Formula, Space group, Case, Theory, Remark, Result
non-crystalline Ga10Te88Se2, -, -, ML-r2SCAN with HSE06's shift, a learned potential made the glass; this method failed a lab check, predicted E_g (Tauc) 0.6 eV
rhombohedral CdAlAsSe, "R3m, rhombohedral", -, ML-r2SCAN and r2SCAN+rVV10, -, static dielectric constant κ 10
MgHg3S4, P-43m, interstitial Ni, ML-DD-RSH-CAM, further charges may be stable, (+/0) CTL above the VBM 1.8 eV
trigonal Ca2Au2SbAs, "P3m1, trigonal", (11-20) face, an ML model of the study of adsorption in HSE06 (starting from r2SCAN+rVV10's structures), -, E_ads of CO (HSE06) -0.5 eV